Estimated by a model fitted to DFT

polar orthorhombic HfO2 (#29), Al_Hf–Cu_Hf pair by ML-predicted HSE06 hybrid DFT (remark: shallow levels aren't counted) → transition level (3−/4−) above Ev 3.09 eV
3C-SiC (#216), Al_Si–As_C pair by ML-estimated HSE06 hybrid DFT (remark: shallow levels aren't counted) → donor level (+/0) above Ev 0.06 eV
cubic Sc2O3 (Ia-3), C on O's site next to La on Sc's site by ML-estimated HSE06 hybrid DFT (remark: shallow levels aren't counted) → double acceptor level (−/2−) above Ev 3.71 eV
monoclinic ZrO2, In_Zr–La_Zr pair by ML-HSE06 hybrid DFT (remark: shallow levels aren't counted) → transition level (0/2−) above Ev 1.31 eV